1. Ag2MgSSe3Ti (Cm): ML-HSE06 mean atomic volume 25.2 Å^3/atom